{"formula": "lanthanum palladium copper germanide La₂PdCu₄Ge₃", "sg": "P-4m2, tetragonal", "xc": "ML-r²SCAN", "modulus of rigidity (G) [GPa]": 39}
{"formula": "Mg(ClO₃)₂", "sg": "Pa-3, cubic", "xc": "ML-r²SCAN", "modulus of rigidity (G) [GPa]": 22}
{"formula": "ZnSc₃GaAl₂O₁₀", "sg": "C2/c, monoclinic", "xc": "ML-r²SCAN", "modulus of rigidity (G) [GPa]": 80}
{"formula": "TiGe3O8", "sg": "P21/c", "xc": "ML-r2SCAN+rVV10", "modulus of rigidity (G) [GPa]": 141}
{"formula": "Mn₃Ge₁₂Cd", "sg": "P4/mmm, tetragonal", "xc": "ML-r²SCAN", "modulus of rigidity (G) [GPa]": 34}
{"formula": "vanadium titanium nitride VTiN", "sg": "Pmn2₁, orthorhombic", "xc": "ML-r²SCAN", "modulus of rigidity (G) [GPa]": 145}
{"formula": "La5Y8Zn2In7Pd4", "sg": "P-6m2", "xc": "ML-r²SCAN", "modulus of rigidity (G) [GPa]": 28}
{"formula": "potassium samarium selenide KSmSe₂", "sg": "R-3m, rhombohedral", "xc": "ML-r2SCAN+rVV10", "modulus of rigidity (G) [GPa]": 26}
{"formula": "Sr21Pu4Be14Rh6O10", "sg": "Imm2", "xc": "ML-r²SCAN", "modulus of rigidity (G) [GPa]": 33}
{"formula": "Bi₂NpSeS", "sg": "P2₁/m, monoclinic", "xc": "ML-r2SCAN+D4", "modulus of rigidity (G) [GPa]": 16}
{"formula": "palladium vanadium tungsten germanide Pd₃V₆WGe₂", "sg": "P3m1, trigonal", "xc": "ML-PBEsol", "modulus of rigidity (G) [GPa]": 63}
{"formula": "lithium nickel arsenide LiNiAs", "sg": "Pnma, orthorhombic", "xc": "ML-r²SCAN", "modulus of rigidity (G) [GPa]": 37}